# Predictions of a model fitted to DFT

amorphous In59Zr14Zn14Si13 oxide by ML-r2SCAN (remark: a learned potential made the glass) → total dielectric constant (electronic + ionic) 15.3
SrAlGeH [P3m1, no. 156] by ML-r2SCAN → static ε_r 17.6